Surrogate-model predictions (not simulated directly):

ML-r2SCAN with HSE06 band edges gives N on S's site in Cu2MgSiSe2S2 (space group Fmm2) (in the growth that favours it most) (remark: further charges may be stable) a formation energy for EF in the middle of the band gap of 2.00 eV. ML-r2SCAN+rVV10 with HSE06 band edges gives a Cd-site vacancy (V_Cd) in CdBaSiSe₄ (space group No. 43) (in the growth regime where the defect forms most readily) (remark: further charges may be stable) a formation energy for EF in the middle of the band gap of 0.55 eV. ML-r2SCAN with HSE06 band edges predicts that S on Nb's site in NbCoPb (space group F-43m) (in the growth that favours it most) (remark: further charges may be stable) has a formation energy for EF in the middle of the band gap of 2.28 eV. an ML model of the study of a defect (r2SCAN+rVV10, against HSE06's band edges) predicts that the Cl interstitial (Clᵢ) in CdMgGe₂As₄ (space group No. 82) (remark: further charges may be stable) has a ΔEf of the defect at midgap under optimal growth conditions for its formation of 3.03 eV. ML-r2SCAN with HSE06 band edges predicts that interstitial Te in BaY2Te4 (space group I-42d) (in the growth that favours it most) (remark: further charges may be stable) has a formation energy for EF in the middle of the band gap of 1.70 eV. ML-r2SCAN+rVV10 with HSE06 band edges gives Ge at the Ta position (Ge_Ta) in V₂TaAg₂Se₆ (space group No. 12) (in the growth regime where the defect forms most readily) (remark: further charges may be stable) a formation energy for EF in the middle of the band gap of 0.53 eV. ML-r2SCAN with HSE06 band edges gives Li at the Ca position (Li_Ca) in MoCaO₄ (space group No. 88) (in the growth regime where the defect forms most readily) (remark: further charges may be stable) a formation energy for EF in the middle of the band gap of 0.93 eV. ML-r2SCAN with HSE06 band edges predicts that Ru at the Ge position (Ru_Ge) in kesterite-type ZnCu₂GeSe₄ (in the growth regime where the defect forms most readily) (remark: further charges may be stable) has a formation energy for EF in the middle of the band gap of 1.76 eV. ML-r2SCAN with HSE06 band edges gives a N antisite on the S site (N_S) in C₁₄H₁₃N₃O₄S₂ (space group No. 2) (in the growth regime where the defect forms most readily) (remark: further charges may be stable) a formation energy for EF in the middle of the band gap of 1.63 eV. ML-r2SCAN with HSE06 band edges gives the H interstitial (Hᵢ) in CdCa₁₇Sr₉O₂₇ (space group No. 160) (in the growth regime where the defect forms most readily) (remark: further charges may be stable) a formation energy for EF in the middle of the band gap of 0.90 eV. ML-r2SCAN with HSE06 band edges gives Bi on Hf's site in CaHfS3 (space group Pnma) (in the growth that favours it most) (remark: further charges may be stable) a formation energy for EF in the middle of the band gap of 0.86 eV. ML-r2SCAN with HSE06 band edges predicts that a Hg antisite on the S site (Hg_S) in HgNa₂S₂ (space group No. 14) (in the growth regime where the defect forms most readily) (remark: further charges may be stable) has a formation energy for EF in the middle of the band gap of 1.71 eV.